- orthorhombic LaIn₂S₄ in #63, (001) slab: ML-r²SCAN work function 4.38 eV
- Zr2Ge in I4/mcm, (112) surface: ML-LDA work function 3.70 eV